We used a machine-learned model to estimate what the named method would give for every value below; these are not calculations or measurements. Some random noise has been added.

Method: ML-estimated r2SCAN; property: bulk-to-interface segregation energy; structure: interstitial Hf located at the Si(001)/amorphous SnO2 boundary (remark: an idealized interface; a learned potential made the glass); value: -6.43 eV.
If ML-estimated HSE06 is used for zinc-blende BAs with the Te_As substitutional defect sitting right next to an extra Al atom between lattice sites (remark: all defects neutral), the resulting pairwise binding energy is 0.1 eV.
At the ML-estimated r2SCAN level, the relaxed film-substrate work of separation for an interface holding S at a dose of 2.7e14 cm^-2 between Cu(001) and YOF(0001) (rhombohedral oxyfluoride structure) (remark: not checked against measurements) is about 0.1 J/m².
Within ML-estimated r2SCAN+rVV10, the work of separation (relaxed separated slabs minus the joined interface, per unit area, with the impurity on its preferred side) for Co(0001) on rhombohedral oxyfluoride-type YOF(0001) with a sheet density of 2.7e14 O atoms per cm² where the two meet (remark: this method failed a lab check: a work of adhesion's change between two substrates) comes to about 0.6 J/m².
For CoAl(110) deposited over B impurities at 1.4e15 cm⁻² on B-ended ScB2(0001) (aluminium diboride structure) (remark: not checked against measurements), the relaxed work of separation at the ML-estimated r2SCAN level of theory is about 3.22 J/m².
For the work of separation (relaxed, with the impurity staying on whichever surface gives the lower energy) of a layer of Rh(111) on a substrate of PdCoO2(01-12) (delafossite structure) with O at an areal density of 4.4 nm^-2 sandwiched between them (remark: this method has passed no lab check, and failed one on pairs that react), ML-estimated r2SCAN+rVV10 yields 1.59 J/m2.
Going by ML-estimated HSE06, the neutral-pair binding energy for the Pt_Ge substitutional defect and a single O interstitial on neighbouring sites in Ge (Fd-3m) should be 0.09 eV.
Going by ML-estimated r2SCAN, the interfacial segregation energy (energy at the preferred interface site, taking the semiconductor interior as zero) for an extra Cl atom between lattice sites at the interface that Si(001) forms with Ba (remark: an idealized interface) should be -7.5 eV.
The relaxed separation work for Na(110) in contact with Ru-ended caesium chloride-type RuSi(111) across an interface containing a sheet density of 6.8e14 C atoms per cm² (remark: this method has passed no lab check, and failed one on pairs that react), according to ML-estimated r2SCAN+rVV10, is 1.5 J/m2.
For a system consisting of a defect pair in WS2 (P63/mmc) with one Ti atom in an interstitial position next to P on the S sublattice, the ML-estimated HSE06 association energy (energy released on pairing, with all species neutral) is 2.33 eV.
According to ML-estimated HSE06, the neutral binding energy (referenced to the two isolated neutral defects, positive if pairing is favoured) for a pair of adjacent defects in C comprising Na on the C sublattice and Mn on a host lattice site equals about 2.25 eV.
With ML-estimated HSE06, the defect-pair binding energy (all species neutral, positive for attraction) for the S_O substitutional defect directly beside an empty O lattice site in La2O3 is about -0.4 eV.
